Surrogate-model predictions for known or invented materials:

compound, symmetry, theory, ρ_0λ product [×10⁻¹⁶ Ω m²]
Ba3Si4Ge2Au6, I4/mmm, ML-DFT-r2SCAN, 19.3
Mg₂La₃Ge₄, C2/m, ML-DFT-r2SCAN, 38.8
RhCo₅In₅Al₃Ca₃, P6̄2m, ML-DFT-r2SCAN, 31.7
RuNi₂ScSi, P4/mmm, ML-DFT-r2SCAN, 14.4
BaZr11Sb20Te, P42mc, ML-DFT-r2SCAN, 30.9
Al4Fe3, P6/mmm, ML-DFT-r2SCAN, 25.0
Mn₂NiS₄, Fd3̄m, ML-DFT-r2SCAN, 29.3
Y2Rh5SbB2, P4/mbm, ML-DFT-r2SCAN, 21.0